# Values estimated by a neural network (not simulated directly)

crystal, symmetry, system, method, remark, result
Al3Ge2Sb2, R3, -, ML-r2SCAN meta-GGA, -, lowest plasmon 15.5 eV
Sc2Ca3Ga3, R3m, -, ML-r2SCAN meta-GGA, -, interband ε2 (3 eV) 9.9
Pr5In3Al2, I213, -, ML-r2SCAN meta-GGA, -, transverse sound speed 2.13 km/s
PaH5C2Br6N4, P21/c, -, ML-r²SCAN+rVV10 shifted to the HSE06 gap, -, refractive index at long wavelengths 1.91
La3AlSb, P21/m, -, ML-r²SCAN+rVV10, -, bulk over shear modulus 1.83
RbAu(BrO3)4, C2, -, ML-r2SCAN meta-GGA, -, largest thickness coupling k2 5.42 %
CaPd2O3 (calcium palladium oxide), I41/amd, at a temperature of 300 K, ML-r2SCAN meta-GGA, -, lattice thermal conductivity in 100 nm grains 7.3 W/(m K)
Sr2PdZn4Si3 (strontium palladium zinc silicide), P-4m2, -, ML-r2SCAN meta-GGA, -, width of hyperbolic range 0.000 eV
Sr3Fe2O6 (strontium iron oxide), I4/mmm, -, ML-r²SCAN+U, -, Debye temperature of the mean phonon frequency 556 K
Eu2Np2O7, Fd-3m, -, ML-r2SCAN meta-GGA, -, daylight through a 10 nm film 88 %
AlC3Pt2Sc6Y3, P4mm, -, ML-r2SCAN meta-GGA, -, elastic constant (C11) 176 GPa
S2Sc6Se3Te, C2/m, -, ML-r2SCAN meta-GGA, -, width of hyperbolic range 0.085 eV
Cs10Ge2Te9, Pc, -, ML-r2SCAN meta-GGA, -, hole Frohlich coupling 5.5
Na3RhY2Se6 (sodium rhodium yttrium selenide), C2/m, -, ML-r²SCAN shifted to the HSE06 gap, -, onset of direct absorption at 10 per μm 2.53 eV
Pd6Sn2Pt, P-62m, -, ML-r2SCAN meta-GGA, -, elastic constant (C13) 139 GPa
CeReB4 (cerium rhenium boride), Cmmm, -, ML-r2SCAN meta-GGA, -, reflectance (650 nm) 49.0 %
yttrium oxycyanamide, Immm, "V_N center, defect formation energy minimized over growth conditions", ML-r²SCAN with HSE06 band edges, further charges may be stable, formation energy with Fermi level at valence band top (charge +2) -2.84 eV
HfTa3Mn8, P3m1, -, ML-r2SCAN meta-GGA, -, log moment slope with log volume 1.99
BaF8Sb2, C2/m, -, ML-r²SCAN+rVV10 and r²SCAN, -, hole Frohlich coupling 10.1
Ac2Se3 (actinium selenide), Pnma, -, ML-r²SCAN+rVV10, -, Young's modulus 77 GPa
CaO14P4Ru2, P-1, at a temperature of 300 K, ML-r2SCAN meta-GGA, -, frequency below which heat is carried (50%) 72.5 cm-1
CePd5As2, R-3m, -, ML-r2SCAN meta-GGA, -, states at the Fermi level 0.583 per eV per atom
Tl2CdBr4 (thallium cadmium bromide), Pbam, -, ML-r²SCAN+rVV10, -, electron density of states mass 0.86 m_e
AgCuAl2O4 (silver copper aluminum oxide), Pm, -, ML-r²SCAN shifted to the HSE06 gap, -, onset of direct absorption at 1 per μm 3.06 eV
SrZrTeO6, Ama2, -, ML-r²SCAN+SOC, -, valence spin splitting 0.21 meV
HgBeTe2 (mercury beryllium telluride), I-42d, -, ML-r2SCAN meta-GGA, -, isochoric specific heat at 298 K 0.196 J/(g K)
ZnIn6As2 (zinc indium arsenide), P-62m, -, ML-r²SCAN+rVV10, -, resistivity times mean free path 16.2 ×10⁻¹⁶ Ω m²
intermetallic VCuSn, Pnma, -, ML-r2SCAN meta-GGA, -, highest plasma frequency 1.98 eV
Rb4S3Se, Cmc21, -, ML-r²SCAN+rVV10, -, net moment 0.000 μB/atom
Si9H17NNb3, P21, -, ML-r²SCAN+rVV10, -, hole density of states mass 5.6 m_e
Se8SiTa4, R3m, -, ML-r2SCAN meta-GGA, -, vibrational free energy (100 K) 27.4 meV/atom
H2LiO4V, Pna21, -, ML-HSE06 hybrid DFT, -, birefringence 0.066